crystal	theory	remark	separation work [J m-2]
Al(111) on NbB(010) (CrB structure)	ML-r2SCAN+rVV10	this method failed a lab check	3.82